Machine-learning estimates, not calculations

Task: estimate the surrogate r2SCAN+rVV10 result for tetragonal NbAs(103) deposited on tetragonal SrWO$_4$(112) (remark: this method failed a lab check: work of separation).
Answer: W$_{sep}$ 1 J/m²

Q: What does surrogate r2SCAN+rVV10 give for antifluorite Na$_2$Te(111) deposited on chalcopyrite AgAlTe$_2$(110)?
A: The W$_{sep}$ is 0.3 J/m².

Task: estimate the surrogate r2SCAN+rVV10 result for P6/mmm MgB2(0001) on P42/mnm TiO2(101) (remark: this method failed a lab check: work of separation).
Answer: W$_{sep}$ 2.3 J/m²

Q: What does surrogate r2SCAN+rVV10 give for P6/mmm YCu5(10-10) on R-3m LiPb(10-11)?
A: The W$_{sep}$ is 1.8 J/m².

Task: estimate the surrogate r2SCAN+rVV10 result for C15 HfMo$_2$(111) deposited on rhombohedral CaSnF$_6$(01$\bar{1}$2) (remark: this method failed a lab check: work of separation).
Answer: W$_{sep}$ 2.5 J/m²

Q: What does surrogate r2SCAN+rVV10 give for α-Pt$_2$Si(100) deposited on orthorhombic GeSe(100) (remark: this method failed a lab check: work of separation)?
A: The W$_{sep}$ is 1.2 J/m².

Task: estimate the surrogate r2SCAN+rVV10 result for Cu3Au-type PaIr$_3$(100) deposited on hexagonal SrAg$_5$(0001).
Answer: W$_{sep}$ 3.1 J/m²

Task: estimate the surrogate r2SCAN+rVV10 result for Fm-3m SrO(100) on C2/c LaNbO4(010).
Answer: W$_{sep}$ 0.7 J/m²

Q: What does surrogate r2SCAN+rVV10 give for hexagonal YB$_2$(10$\bar{1}$0) deposited on AuCu3-type TmIn$_3$(110)?
A: The W$_{sep}$ is 2.9 J/m².

Q: What does surrogate r2SCAN+rVV10 give for the LiCl(001)/Os(0001) interface (remark: this method failed a lab check: a work of adhesion's change between two substrates)?
A: The W$_{sep}$ is 0.4 J/m².

Task: estimate the surrogate r2SCAN+rVV10 result for rhombohedral ZnGeO$_3$(0001) deposited on rhombohedral CdCl$_2$(0001).
Answer: W$_{sep}$ 0.3 J/m²

Q: What does surrogate r2SCAN+rVV10 give for P42/mnm MgF2(100) on R-3m Ba2PCl(10-14)?
A: The W$_{sep}$ is 0.7 J/m².

Task: estimate the surrogate r2SCAN+rVV10 result for tetragonal TiAlN$_2$(001) [rock salt (100)] deposited on tetragonal Fe$_2$B(101).
Answer: W$_{sep}$ 3.1 J/m²

Q: What does surrogate r2SCAN+rVV10 give for cubic Ir(100) deposited on orthorhombic Ni$_2$Ge(001)?
A: The W$_{sep}$ is 4.6 J/m².

Q: What does surrogate r2SCAN+rVV10 give for tetragonal NbAs(001) deposited on orthorhombic K$_2$Se$_3$(010) (remark: this method failed a lab check: work of separation)?
A: The W$_{sep}$ is 3 J/m².

Q: What does surrogate r2SCAN+rVV10 give for Be(0001) on SiC(110) (zinc blende structure) (remark: this method failed its lab check)?
A: The W$_{sep}$ is 2.7 J/m².